1. Pd3Se2S8 (space group P-3m1), Fe dopant on a Pd site (FePd): ML-HSE06 (remark: further charges may be stable) donor level (+/0) above Ev 0.50 eV
2. GaP (space group F-43m), S on P's site: ML-HSE06 (remark: further charges may be stable) donor level (+/0) above Ev 2.25 eV
3. V15GeP64 (space group C2), P vacancy (Vac_P): ML-HSE06 (remark: further charges may be stable) donor level (+/0) above Ev 0.34 eV
4. orthorhombic perovskite yttrium orthoscandate, N dopant on an O site (NO): ML-r²SCAN with HSE06 band edges (remark: further charges may be stable) donor level (+/0) above Ev 1.84 eV